compound; theory; remark; unrelaxed work of separation [J/m²]
ML SnO in contact with TaN(100); ML-r2SCAN+rVV10; -; 1.64
GaRu on amorphous Al2O3; ML-r2SCAN meta-GGA; a learned potential made the glass; 0.84